{"compound": "β-Al0.75Ga1.25O3/β-In2O3 on β-Al0.75Ga1.25O3(010)", "method": "an ML model of a dielectric-dependent hybrid + SOC", "remark": "this method failed a lab check", "hole barrier from the first layer into the second [eV]": -0.21}
{"compound": "Ti5SiSb2", "space_group": "I4/mcm", "system": "(111) surface", "method": "ML-DFT (r2SCAN)", "work function [eV]": 3.88}
{"compound": "AlAs0.875P0.125/In0.3125Ga0.6875P heterojunction on a (001) Ge substrate", "method": "ML-HSE06 + SOC", "remark": "this method failed a lab check", "hole barrier from the first layer into the second [eV]": -0.21}
{"compound": "CoTiS4", "space_group": "P2/m", "method": "ML-r²SCAN+rVV10", "energy of formation [eV/atom]": -0.88}
{"compound": "In0.125Ga0.875As/In0.0625Ga0.9375Sb heterojunction on a (001) InP substrate", "method": "ML-HSE06 + SOC", "remark": "this method failed a lab check", "electron barrier from the first layer into the second [eV]": 0.68}
{"compound": "(Al2O3)0.361(SiO2)0.531(SrO)0.109 glass", "method": "ML-DFT (r2SCAN)", "remark": "a learned potential made the glass", "formation energy [eV/atom]": -3.07}
{"compound": "(B2O3)0.381(SiO2)0.561(Al2O3)0.058 glass", "method": "ML-r²SCAN with HSE06's shift", "remark": "a learned potential made the glass; this method failed a lab check", "estimated Tauc gap [eV]": 7.89}
{"compound": "W(110)/single-layer α-In2Se3 (tetrahedral In down)", "method": "ML-r²SCAN+rVV10 with HSE06 band edges", "remark": "this method failed a lab check", "electron barrier [eV]": 0.49}
{"compound": "Co2InSb", "space_group": "I-4m2", "method": "ML-DFT (r2SCAN)", "shear modulus [GPa]": 50}
{"compound": "Sc2AgO", "space_group": "P4/mmm", "system": "(102) slab", "method": "ML-DFT (r2SCAN)", "work function [eV]": 3.23}
{"compound": "AgTi2(PO4)(P2O7)", "space_group": "C2/c", "method": "ML-r²SCAN+U", "hole mass [m_e]": 14.8}
{"compound": "Ir3O", "space_group": "P63/m", "system": "(10-10) surface", "method": "ML-RPBE", "adsorption energy of O by RPBE [eV]": 0.98}
{"compound": "Y8MnSc18N27", "space_group": "C2/m", "method": "ML-DFT (r2SCAN)", "hole mass [m_e]": 2.87}
{"compound": "orthorhombic Ru2Si3", "system": "P_Si center, in the growth environment that most promotes this defect", "method": "ML-r²SCAN with HSE06 band edges", "remark": "further charges may be stable", "formation energy with Fermi level in mid gap [eV]": 0.39}
{"compound": "(HfO2)0.59(La2O3)0.16(Al2O3)0.122(PbO)0.128 glass", "method": "ML-r²SCAN+rVV10", "remark": "a learned potential made the glass", "Young's modulus [GPa]": 104}
{"compound": "Mg2Zn4CuPt", "space_group": "Fm-3m", "method": "ML-DFT (r2SCAN)", "phonon-limited resistivity at 300 K [μΩ cm]": 8.4}
{"compound": "PdCu3 in contact with InGaP2(001)", "method": "ML-r²SCAN with HSE06 band edges", "remark": "this method failed a lab check", "electron barrier [eV]": 0.88}
{"compound": "NbSbO5", "space_group": "C2/c", "system": "(11-2) slab", "method": "ML-r²SCAN+rVV10", "ionization energy [eV]": 7.48}
{"compound": "Na7Li7C16S6", "space_group": "Imm2", "system": "(110) surface", "method": "an ML model of the study of adsorption in HSE06 (starting from r²SCAN's structures)", "adsorption energy of CO by HSE06 [eV]": -0.59}
{"compound": "Mg4Te3S", "space_group": "Pmm2", "method": "ML-r²SCAN+rVV10", "mean electron mass [m_e]": 0.266}
{"compound": "GaTe(20-1) [C2/m] covered by RuAl(100) [Pm-3m]", "method": "ML-r²SCAN+rVV10 with HSE06 band edges", "remark": "this method failed a lab check", "electron barrier [eV]": 1.04}
{"compound": "CuBa5Se4", "space_group": "I4/m", "method": "ML-DFT (r2SCAN)", "plasma frequency [eV]": 1.30}
{"compound": "amorphous SiO2/HfO2 with an oxide layer of 75% Ce and 25% Ti", "method": "ML-DFT (r2SCAN)", "remark": "a learned potential made the glass; this method failed a lab check; the HfO2 is largely crystalline", "threshold shift [V]": -0.449}
{"compound": "BaHgCd2S4", "space_group": "I-42m", "system": "Ce_Ba center", "method": "ML-hybrid DFT (HSE06)", "remark": "further charges may be stable", "transition level above valence band (+1/0) [eV]": 1.83}
{"compound": "ScPt6Te", "space_group": "P4/mmm", "method": "ML-DFT (r2SCAN)", "plasma frequency [eV]": 3.27}
{"compound": "AgZn2", "space_group": "Fd-3m", "method": "ML-DFT (r2SCAN)", "bulk modulus [GPa]": 105}
{"compound": "β-Al0.5In0.5GaO3/β-Al0.25Ga1.75O3 heterojunction on a (−201) β-Al0.75In0.5Ga0.75O3 substrate", "method": "an ML model of a dielectric-dependent hybrid + SOC", "remark": "this method failed a lab check", "electron barrier from the first layer into the second [eV]": -0.08}
{"compound": "Mg2CdSe3", "space_group": "Cc", "system": "B on Mg's site", "method": "ML-r²SCAN+rVV10 with HSE06 band edges", "remark": "further charges may be stable", "transition level above valence band (+1/0) [eV]": 2.48}
{"compound": "Si0.81Ca0.19O1.362N0.299 glass", "method": "ML-r²SCAN with HSE06's shift", "remark": "a learned potential made the glass; this method failed a lab check", "estimated Tauc gap [eV]": 5.84}
{"compound": "BaPb(GaO3)2", "space_group": "R-3", "system": "(10-14) surface", "method": "ML-RPBE", "adsorption energy of CH3 by RPBE [eV]": 0.36}
{"compound": "CaIrF6", "space_group": "R-3", "method": "ML-r²SCAN+rVV10 and HSE06", "electronic permittivity": 2.29}
{"compound": "BiGaO3/SrTi0.75Ge0.25O3 heterojunction on a (001) SrTiO3 substrate", "method": "an ML model of a dielectric-dependent hybrid + SOC", "remark": "this method failed a lab check", "hole barrier from the first layer into the second [eV]": 0.76}